Estimates only: a machine-learned model predicted what each named method would give, and no value below is a calculation or measurement. Some random noise has been added.

The ML-estimated HSE06 defect-pair binding energy for Pd substituting for Ce with the V_Ce defect as its nearest neighbour in CeO2 (remark: all defects neutral) is -0.9 eV.
Modelling the nearest-neighbour configuration of substitutional Zr on the Zn site and the Ta-on-Zn substitution in ZnTe (remark: all defects neutral) with ML-estimated HSE06, one finds that the pair binding energy is 1.4 eV.
Entry for the Ti-on-B substitution and the H-on-As substitution on neighbouring sites in BAs (remark: all defects neutral): ML-estimated HSE06 defect-defect binding energy = 3.6 eV.
Using ML-estimated HSE06, we find that the binding energy for the product of the W_i defect falling into an empty O lattice site in TiO2 (I41/amd) (remark: all defects neutral) is 0.4 eV.
If ML-estimated HSE06 is used for a single Se atom replacing C immediately neighbouring the Sn_Si substitutional defect in SiC (P63mc) (remark: all defects neutral), the resulting defect-pair binding energy is about 1.18 eV.
For the complex binding energy (sum of the two neutral formation energies minus that of the neutral pair) of the nearest-neighbour pair of As at a site normally held by S and As at a site normally held by S in monolayer MoS2, ML-estimated HSE06 yields 0.86 eV.
Turning to the Sc interstitial next to a single Zn atom replacing Mo in MoS2 (P63/mmc), the ML-estimated HSE06 binding energy (separated minus paired, all defects neutral) amounts to 3.16 eV.
Estimated neutral-pair binding energy (positive when the pair is more stable than its separate neutral parts) for a single Sc interstitial in the first coordination shell of a single Zn interstitial in tetragonal SrTiO3 (ML-estimated HSE06): -0.2 eV.
The ML-estimated HSE06 result for the pair stabilization energy (energy saved by combining two neutral defects into a neutral complex) of LaAlO3 (R-3c) containing a single O vacancy and W at an interstitial site as nearest neighbours is about 3.0 eV.
For the association energy (energy released on pairing, with all species neutral) for the nearest-neighbour configuration of a single F interstitial and Li on the Be sublattice in wurtzite BeO, the ML-estimated HSE06 value is 3.6 eV.
Question: For Ga2O3 (C2/m) containing the Cd_Ga substitutional defect and an interstitial Nb atom as nearest neighbours, what is the neutral-state binding energy in ML-estimated HSE06? Answer: 4.36 eV.
The ML-estimated HSE06 data give the binding energy (drop in energy from two distant neutral defects to one neutral pair) for an empty Si lattice site with one B atom in place of a host Si atom as its nearest neighbour in ZrSiO4 (I41/amd) as 3.0 eV.
According to ML-estimated HSE06, the neutral complex binding energy for the nearest-neighbour configuration of the O vacancy and Co at a site normally held by Al in Al2O3 (R-3c) equals 1.5 eV.
Q: What is the ML-estimated HSE06 binding energy (neutral pair relative to its separate neutral parts, positive if bound) for an extra Nb atom between lattice sites and a single Zn atom replacing N on neighbouring sites in orthorhombic Si2N2O? A: 3.0 eV.
